junction between SrSnO3 and LaxY1−xScO3 (x = 0.5), pseudomorphic on Ba0.5Pb0.5HfO3(001); an ML model of a dielectric-dependent hybrid with spin–orbit coupling (remark: this method failed a lab check); electron barrier from the first layer into the second 2.66 eV
β-AlGaO3/β-Al1.5Ga0.5O3 on β-Al0.75Ga1.25O3(010); an ML model of a dielectric-dependent hybrid with spin–orbit coupling (remark: this method failed a lab check); electron barrier from the first layer into the second 0.40 eV
junction between LaScxY1−xO3 (x = 0.25) and BiScxIn1−xO3 (x = 0.25), pseudomorphic on PbZr0.5Hf0.5O3(001); an ML model of a dielectric-dependent hybrid with spin–orbit coupling (remark: this method failed a lab check); electron barrier from the first layer into the second -2.32 eV
junction between LaGaO3 and SrTixGe1−xO3 (x = 0.25), pseudomorphic on NaNb0.75Sb0.25O3(001); an ML model of a dielectric-dependent hybrid with spin–orbit coupling (remark: this method failed a lab check); electron barrier from the first layer into the second -1.33 eV
junction between K0.5Na0.5Ta0.75Nb0.25O3 and AgNbO3, pseudomorphic on Ba0.5Pb0.5TiO3(001); an ML model of a dielectric-dependent hybrid with spin–orbit coupling (remark: this method failed a lab check); electron barrier from the first layer into the second -0.50 eV
junction between β-AlInxGa1−xO3 (x = 0.25) and β-Al1.25In0.5Ga0.25O3, pseudomorphic on β-Al0.75Ga1.25O3(−201); an ML model of a dielectric-dependent hybrid with spin–orbit coupling (remark: this method failed a lab check); electron barrier from the first layer into the second -0.05 eV
junction between LaxBi1−xScO3 (x = 0.5) and LaScO3, pseudomorphic on SrTiO3(001); an ML model of a dielectric-dependent hybrid with spin–orbit coupling (remark: this method failed a lab check); electron barrier from the first layer into the second 1.59 eV
junction between β-(AlxGa1−x)2O3 (x = 0.375) and β-(InxGa1−x)2O3 (x = 0.25), pseudomorphic on β-Ga2O3(−201); an ML model of a dielectric-dependent hybrid with spin–orbit coupling (remark: this method failed a lab check); electron barrier from the first layer into the second -0.77 eV
junction between BaxSr1−xTiO3 (x = 0.5) and NaNbxSb1−xO3 (x = 0.75), pseudomorphic on GdScO3(001); an ML model of a dielectric-dependent hybrid with spin–orbit coupling (remark: this method failed a lab check); electron barrier from the first layer into the second -0.23 eV
junction between AgTaxNb1−xO3 (x = 0.25) and NaSbO3, pseudomorphic on La0.5Y0.5Al0.5Sc0.5O3(001); an ML model of a dielectric-dependent hybrid with spin–orbit coupling (remark: this method failed a lab check); electron barrier from the first layer into the second -0.49 eV
BaSnO3/Sr0.5Pb0.5Zr0.75Sn0.25O3 on SrHf0.75Ti0.25O3(001); an ML model of a dielectric-dependent hybrid with spin–orbit coupling (remark: this method failed a lab check); electron barrier from the first layer into the second 2.28 eV
junction between β-Al1.25In0.25Ga0.5O3 and β-Al1.25In0.5Ga0.25O3, pseudomorphic on β-Al1.25In0.25Ga0.5O3(010); an ML model of a dielectric-dependent hybrid with spin–orbit coupling (remark: this method failed a lab check); electron barrier from the first layer into the second -0.39 eV
junction between PbSnO3 and LaScO3, pseudomorphic on SrZr0.75Sn0.25O3(001); an ML model of a dielectric-dependent hybrid with spin–orbit coupling (remark: this method failed a lab check); electron barrier from the first layer into the second 2.58 eV
junction between LaLuxY1−xO3 (x = 0.75) and SrSnO3, pseudomorphic on SrZrO3(001); an ML model of a dielectric-dependent hybrid with spin–orbit coupling (remark: this method failed a lab check); electron barrier from the first layer into the second -3.47 eV
junction between β-Ga2O3 and β-(AlxGa1−x)2O3 (x = 0.75), pseudomorphic on β-Al1.5In0.25Ga0.25O3(001); an ML model of a dielectric-dependent hybrid with spin–orbit coupling (remark: this method failed a lab check); electron barrier from the first layer into the second 1.35 eV
junction between SrTiO3 and SrZrxTi1−xO3 (x = 0.25), pseudomorphic on CaTiO3(001); an ML model of a dielectric-dependent hybrid with spin–orbit coupling (remark: this method failed a lab check); electron barrier from the first layer into the second -0.04 eV